Estimated by a model fitted to DFT

estimated HSE06 predicts that the Ti_Hf-Cr_i pair in monoclinic HfO2 has a neutral binding energy of 0.95 eV.